Surrogate-model predictions

At the ML-estimated HSE06 level, interstitially diffusing Sb in charge state +5 in rutile GeO2 shows a migration energy of 1.92 eV.
According to ML-HSE06, the +1 state of interstitially diffusing Sn in zinc-blende ZnS has an energy barrier for diffusion (excluding formation) of 0.83 eV.
At the ML-r2SCAN level, the 0 state of mobile interstitial Mg in HfZrO4 [Pc] (ordered ferroelectric) shows a migration energy of 1.33 eV.
At the ML-estimated r2SCAN level, Zr(Ca) diffusing via V(Ca) in the 0 charge state in CaF2 (fluorite-type) shows an activation energy for migration of 2.7 eV.
At the ML-r2SCAN level, Ba migration by the vacancy mechanism in SiC [P63mc] (4H, on Si's site, paired with a vacancy of Si, charge +2) shows a migration barrier of 5.3 eV.
According to surrogate r2SCAN, Ta hopping via vacancies in CdTe [F-43m] (zinc-blende, on Cd's site, paired with a vacancy of Cd, charge -2) has a rate-limiting migration barrier of 1.45 eV.
At the ML-estimated HSE06 level, Ag_i, q = +2 in ZrO2 (tetragonal) shows a rate-limiting migration barrier of 1.9 eV.
According to ML-predicted r2SCAN, interstitial I with charge -1 in MgO [Fm-3m] (rock-salt) has a migration energy of 1.79 eV.
At the ML-r2SCAN level, the interstitial Co atom in the +2 charge state in Y3Al5O12 (garnet) shows a diffusion barrier of 0.68 eV.
According to estimated r2SCAN, La substituting Ti and migrating via a Ti vacancy in TiN [Fm-3m] (rock-salt) has a migration barrier of 4.12 eV.
At the estimated r2SCAN level, migration of interstitial niobium in Si2N2O [Cmc21] (orthorhombic, charge 0) shows an energy barrier for diffusion (excluding formation) of 0.8 eV.
According to ML-r2SCAN, interstitial ruthenium diffusion in HfO2 [P21/c] (monoclinic, charge +3) has a diffusion barrier of 3.43 eV.
According to ML-estimated r2SCAN, C(i), q = -2 in ZnTe [F-43m] (zinc-blende) has a migration enthalpy of 0.76 eV.
According to ML-estimated HSE06, the Cl_P-V_P pair [-1] in InP [F-43m] (zinc-blende) has a migration barrier of 2.33 eV.
According to estimated r2SCAN, Mn_i [+1] in Si3N4 (β-phase) has a migration enthalpy of 0.22 eV.
At the ML-estimated r2SCAN level, vacancy-mediated Ni_Al (V_Al partner) in the -2 charge state in wurtzite AlN shows a kinetic barrier to long-range diffusion of 2.48 eV.
At the ML-r2SCAN level, Cr_Ir + V_Ir complex in Ir (fcc) shows a migration barrier of 2.28 eV.
At the estimated r2SCAN level, Br on interstitial sites, q = +3 in LiTaO3 [R3c] (rhombohedral) shows a kinetic barrier to long-range diffusion of 1.88 eV.
According to surrogate HSE06, Ta migration by the vacancy mechanism in Al2O3 [R-3c] (corundum, on Al's site, paired with a vacancy of Al, charge -2) has a kinetic barrier to long-range diffusion of 2.69 eV.
According to estimated HSE06, interstitially diffusing Se carrying total charge +4 in Ga2O3 (β-phase) has a hopping barrier for long-range diffusion of 1.07 eV.
At the surrogate r2SCAN level, interstitial Mo atoms with charge +3 in cuprite Cu2O shows a migration barrier of 1.08 eV.
According to surrogate r2SCAN, interstitial Mn diffusion in BAs [F-43m] (zinc-blende, charge 0) has a kinetic barrier to long-range diffusion of 1.73 eV.
According to ML-estimated r2SCAN, Br_Si with a neighbouring V_Si with charge +1 in Si (diamond-cubic) has a migration barrier of 1.65 eV.
According to ML-r2SCAN, interstitially diffusing Pd, q = 0 in La2O3 [P-3m1] (hexagonal) has a diffusion barrier of 0.74 eV.